Estimates, from a fitted model

Columns: ML-estimated volume per atom [Å³]; ML-estimated bulk modulus [gigapascals]; ML-estimated thermal conductivity k [W/(m K)]
AsIO2F8: 14.97 13.1 1.08
Ba3GdB3O9: 14.11 88 2.02
H2Pb4Se3I6O26: 15.35 35.5 0.69
Ba2TbAlSe5: 28.9 44.0 0.72
BaCo2P6H4O14: 12.77 38.4 2.25
NdH2SeO5F: 12.02 62 1.40
Fe2CoWO6: 10.77 155 2.92
Ag5La3Rb7Sc2Sn4: 35.3 22.7 0.79
AsClO4Zn2: 14.74 63 2.56
BaO2B10H3: 9.86 63 7.0
Cu2Ni7P8F6: 12.48 121 8.3
CsFeC3F5: 16.50 19.0 1.43
Sr1.7La0.3RhO4: 14.04 129 1.51
CdBi2Te4: 32.8 35.8 0.87
NiSi3Tb: 16.34 116 24.7
MnH12Cl2O12 (Pa-3, cubic): 9.81 20.9 1.41
Y2AlGe2: 21.0 84 15.4
Co0.34Fe0.66Bi2O4F0.49: 14.26 82 1.22
BiSI3Br6: 36.4 11.1 0.458
Li3InN2 (Ia-3, cubic): 10.25 91 7.4
KClO2F2: 16.98 13.9 0.86
Sr0.1Ba0.9MnV2Ag2O8: 13.91 82 1.31
H9CrN3O3: 8.49 25.8 2.23
Yb2Ga10Os3: 16.73 126 10.7